ML-r²SCAN gives La12AlH24Rh4 (space group P-3m1) an elastic shear modulus of 31 GPa. ML-r2SCAN+rVV10 on a learned potential's paths gives vacancy-mediated zinc self-diffusion in ZnB2O4 (space group No. 8) (ion charge: 2, path: the easiest) an activation energy for migration of 0.7 eV. ML-r²SCAN gives Zr10Mn2In7Ni3C (space group P3m1) a plasma frequency ωp of 1.6 eV. ML-HSE predicts that a-Ge–Sb–Te (21 at.% Ge, 29 at.% Sb and 50 at.% Te) (remark: a learned potential made the glass) has an estimated band gap excluding tail states of 1.2 eV. ML-r2SCAN, quasi-harmonic to first order predicts that Y3Co6Ga2 (space group No. 229) has a mean linear thermal expansion coefficient at 300 K from r2SCAN of 14 ppm/K. ML-r2SCAN+rVV10 predicts that Cs2Cu2CdBr6 (space group No. 12) has an estimated energy band gap of 1.4 eV. ML-r2SCAN+rVV10 predicts that the (0001) facet of LiY2ZrON3 (space group No. 160) (from the bulk band edges) has an ionization potential (IP) of 3.0 eV. ML-r2SCAN+rVV10 gives Ac2AgSbSe5 (space group No. 62) a bulk modulus of 52 GPa. ML-r2SCAN+rVV10 with HSE06 band edges predicts that barium stannate (100) with a cubic copper(I) iodide (100) overlayer has a valence band discontinuity ΔEv (positive if higher in CuI) of 2.0 eV. ML-r2SCAN on a learned potential's paths gives vacancy-mediated nitrogen self-diffusion in Ti2GeN (space group No. 194) (path: the easiest) an activation energy for migration of 2.7 eV. an ML model of a dielectric-dependent hybrid + SOC predicts that the sodium tantalate/BaxCa1−xTiO3 (x = 0.5) heterojunction grown on NdGaO3(001) (remark: this method failed a lab check) has a conduction band discontinuity ΔEc (positive if higher in Ba0.5Ca0.5TiO3) of -0.5 eV. ML-r2SCAN and r2SCAN+rVV10 gives GaSbS3 (space group No. 29) a low-frequency dielectric constant of 21. ML-r²SCAN gives Y12MgAl39Ir3 (space group No. 229) a plasma frequency ωp of 2.6 eV. ML-r²SCAN gives Zr6PdSn (space group No. 200) an enthalpy of formation of -0.3 eV/atom. ML-r2SCAN+rVV10 predicts that a-Y–Ga–As–Se (15 at.% Y, 12 at.% Ga, 2 at.% As and 71 at.% Se) (remark: a learned potential made the glass) has a ρ of 4.7 g/cm3. ML-r2SCAN+rVV10 with HSE06 band edges predicts that niobium disulfide/ML platinum diselenide (remark: this method failed a lab check) has an n-type Schottky barrier of 1.6 eV.